Calculated results with some random noise added

alpha-Al2O3, C dopant on an O site adjacent to H in an interstitial position (C_{O}–H_{i}); approximate HSE06 hybrid DFT; transition level ε(3+/+) measured from the VBM 1.9 eV
hexagonal GaN, Si dopant on a Ga site adjacent to H in an interstitial position (Si_{Ga}–H_{i}); approximate HSE06 hybrid DFT; transition level ε(2+/0) measured from the VBM 2.58 eV